Estimates, from a fitted model

Columns: ML-estimated thermal conductivity λ [W m⁻¹ K⁻¹]; ML-estimated formation enthalpy [eV/atom]; ML-estimated Young's modulus [GPa]; ML-estimated Debye temperature [K]; ML-estimated melting temperature T_m [K]
Ge0.94Si0.06O2, 11, -2.0, 94, 421, 1343
Tl9BiS6, 0.42, -0.35, 26.7, 117, 761
Eu5Al2Sb6, 1.2, -1.0, 58, 196, 1418
Cd0.85Be0.15Te, 1.7, -0.48, 42.2, 168, 1216
Sm0.3Zr1.7Sb, 6.7, -0.9, 147, 273, 2186
Zr1.12Ir0.98As0.855Ge0.045, 3.3, -1.0, 192, 285, 2051
Cu3NbS1.84Se2.16, 2.9, -0.64, 64, 264, 1331
YN3O9, 2.1, -1.0, 29.7, 279, 612
MgAl2Te4, 2.3, -0.75, 42.0, 203, 1248
Rh2As0.75Sb0.25, 7.8, -0.44, 168, 291, 1547
SrGa2Bi2, 2.4, -0.42, 56, 185, 904
Li2GaAs2, 3.5, -0.58, 72, 323, 1172
AuNiSb, 30, -0.17, 107, 225, 1154
Sc2Fe3Ag3Se9, 1.2, -0.76, 48.9, 198, 1167
EuZnSnS4 (Ama2), 1.3, -1.2, 53, 242, 1310
Ca2NiMoO6, 2.7, -2.5, 182, 508, 1918
TmO2, 5.2, -3.4, 204, 418, 2390
K2Dy0.25Y0.75F5, 1.7, -3.7, 46.8, 310, 1198
Rb1.98Tl0.02S, 1.5, -1.2, 20.2, 163, 1029
CaBiP2, 8, -0.59, 60, 214, 1075
SeSbF5, 1.0, -1.9, 24.0, 185, 460
Sc4Tl2O9, 4.8, -2.9, 176, 438, 2030
Sb0.6As0.4F3, 0.8, -2.2, 22.0, 188, 437
LiGa2AgSe3.25S0.75, 0.9, -0.8, 52, 236, 1106